Surrogate-model predictions

* zinc-blende GaSb, interstitial Cr adjacent to a single Sb interstitial: ML-predicted HSE06 neutral-state association energy 0.8 eV
* 4H-SiC (P63mc), substitutional Te on the Si sublattice beside Sn in place of one Si atom: surrogate HSE06 (remark: shallow levels aren't counted) energy of the +1/0 transition above the valence band top 2.31 eV
* rutile TiO2, nearest-neighbour pair of an extra Cr atom between lattice sites and one Mn atom in an interstitial position: surrogate HSE06 association energy for Cr_i(+1) + Mn_i(0) → Cr_i–Mn_i(+1) 0.52 eV
* θ-Al2O3, As on interstitial sites with charge +5: estimated r2SCAN migration energy 2.2 eV